Rough figures, taken from calculations and perturbed at random.

With exchange and correlation described by approximate DFT-HSE06, the segregation energy E_seg from the Si₀.₅Ge₀.₅ interior for Si₀.₅Ge₀.₅ on (001) Si with Be substitution for either Ge or Si at the interface (1.69·10¹⁴ at./cm²) (remark: the alloy is an ordered stand-in) is about 0.1 eV.
What does approximate r2SCAN (VASP, relaxed) give for the electron SBH shift of silicon contacted by amorphous Ti₀.₃₃Si₀.₆₇ (sample 3) with B in place of Si at site 1 of plane 3 (4 neighboring Si atoms)? about 0.65 eV.
System: Cl_i at the Si₀.₅Ge₀.₅/Si(001) heterointerface (1.69·10¹⁴ at./cm²) (remark: the alloy is an ordered stand-in); functional: approximate DFT-r2SCAN; segregation energy E_seg from the Si₀.₅Ge₀.₅ interior: about 0.00 eV.
Evaluating the (0/+1) thermodynamic transition level above the valence band edge for the F_{O}-Y_{Zr} associate in tetragonal zirconium silicate (I4₁/amd) with approximate DFT-HSE06 gives -0.59 eV.
Based on approximate DFT-r2SCAN, the E(d = 5.68 Å) − E(nearest pair) for q = -1 (lowest found) for the Al_{Ge}-Si_{Ge} associate in diamond-cubic germanium (Fd3̄m) is estimated at -0.1 eV.
Note on the 2D heterostructure tin disulfide/molybdenum ditelluride (remark: unreliable, as it has next to no gap; this method failed a lab check: barrier for holes): valence band lineup (MoTe₂ measured from SnS₂) with approximate r2SCAN+rVV10 with HSE06 band edges is about 2.21 eV.
Applied to the Hf_{Al}-Hf_{Al} associate in sapphire (aluminum oxide), approximate DFT-r2SCAN gives the E(d = 3.85 Å) − E(nearest pair) for q = +2 (lowest found) as about 0.2 eV.
Within approximate DFT-HSE06, the association energy (> 0 is attractive) for neutral pair from neutral constituents for O on N's site next to a vacancy of Al in wurtzite AlN (P63mc) (remark: v_Al can rearrange into a lower defect) comes to 5.25 eV.
